Within ML-r2SCAN meta-GGA, hexagonal C₄Ni₇ in P-6m2 is found to have a bulk modulus (K) of 246 GPa.
rhombohedral BiF₆V in R-3 was studied in ML-r2SCAN+U, where its bulk modulus (K) equals 9 GPa.
orthorhombic Mg₃Pd₄Si in Pmmm was studied in ML-r2SCAN meta-GGA, where its bulk modulus (K) equals 120 GPa.
rhombohedral Co₂NiZn₃ in R-3m was studied in ML-r2SCAN meta-GGA, where its bulk modulus (K) equals 148 GPa.
tetragonal HfMgZr₆ in P4/mmm was studied in ML-r2SCAN meta-GGA, where its bulk modulus (K) equals 85 GPa.
monoclinic ordered CaCoSn₀.₇₅Ge₀.₂₅ in Cc was studied in ML-r2SCAN meta-GGA, where its bulk modulus (K) equals 56 GPa.
Within ML-r2SCAN meta-GGA, hexagonal N₂SnTeY₄ in P-6m2 is found to have a bulk modulus (K) of 99 GPa.
rhombohedral CuIr₃Pd₂Zn₂ in R3m was studied in ML-r2SCAN meta-GGA, where its bulk modulus (K) equals 221 GPa.
tetragonal Bi₄Gd₂O₉ in I4/m was studied in ML-r2SCAN meta-GGA, where its bulk modulus (K) equals 69 GPa.
orthorhombic AsNi₂Pd in Cmcm was studied in ML-r2SCAN meta-GGA, where its bulk modulus (K) equals 180 GPa.
Within ML-r2SCAN meta-GGA, trigonal F₂₄Ge₄Hg₉Y₂ in P-3 is found to have a bulk modulus (K) of 32 GPa.
orthorhombic IrSn₅Zn₆ in Cmmm was studied in ML-r2SCAN meta-GGA, where its bulk modulus (K) equals 74 GPa.